Machine-learning estimates, not calculations

Crystal	Theory	Work of separation [J/m²]
R-3m NaScO2 (10-14) on Fd-3m silicon (110)	ML-predicted r2SCAN+rVV10	0.91